Estimates, from a fitted model

Table. ML-estimated transverse sound velocity [km s⁻¹].
FeSbTb: 2.31